Neural-network predictions for materials that may not exist:

WSSe monolayer (S side down) supported on IrTe2 / ML-r2SCAN+rVV10 / unrelaxed work of separation W_sep: 0.31 J/m2
BiOI monolayer supported on VS2 / ML-r2SCAN+rVV10 / unrelaxed work of separation W_sep: 0.26 J/m2
monolayer α-In2Se3 (octahedral In down) on Ir(111) / ML-r2SCAN+rVV10 / unrelaxed work of separation W_sep: 1.65 J/m2
WSSe monolayer (Se side down) supported on Cu(111) / ML-r2SCAN+rVV10 / unrelaxed work of separation W_sep: 0.73 J/m2
monolayer WSi2N4 on Au(110) / ML-r2SCAN+rVV10 / unrelaxed work of separation W_sep: 0.51 J/m2
HfSe2 monolayer supported on Au(111) / ML-r2SCAN+rVV10 / unrelaxed work of separation W_sep: 0.58 J/m2
HfSe2 monolayer supported on HfSiS / ML-r2SCAN+rVV10 / unrelaxed work of separation W_sep: 0.27 J/m2
BiOI monolayer supported on ZrSiSe / ML-r2SCAN+rVV10 / unrelaxed work of separation W_sep: 0.24 J/m2
GeS monolayer supported on TiSe2 / ML-r2SCAN+rVV10 / unrelaxed work of separation W_sep: 0.32 J/m2
monolayer WSSe (Se side down) on Sn(100) / ML-r2SCAN+rVV10 / unrelaxed work of separation W_sep: 0.39 J/m2
GaSe monolayer supported on 1T-TaS2 / ML-r2SCAN+rVV10 / unrelaxed work of separation W_sep: 0.27 J/m2
arsenene monolayer supported on TiSe2 / ML-r2SCAN+rVV10 / unrelaxed work of separation W_sep: 0.27 J/m2
MoSSe monolayer (Se side down) supported on IrTe2 / ML-r2SCAN+rVV10 / unrelaxed work of separation W_sep: 0.32 J/m2
monolayer GaSe on VN(100) / ML-r2SCAN+rVV10 / unrelaxed work of separation W_sep: 0.44 J/m2
monolayer ZrNCl on Ti3C2Cl2 / ML-r2SCAN+rVV10 / unrelaxed work of separation W_sep: 0.23 J/m2
HfSe2 monolayer supported on Ca2N / ML-r2SCAN+rVV10 / unrelaxed work of separation W_sep: 1.83 J/m2